| compound | symmetry | method | predicted energy gap [eV] |
|---|---|---|---|
| TlTi4O8 | F-43m, no. 216 | ML-PBEsol | 0.0 |
| Sc5LaAl4 | P4/mmm, no. 123 | ML-r2SCAN | 0.0 |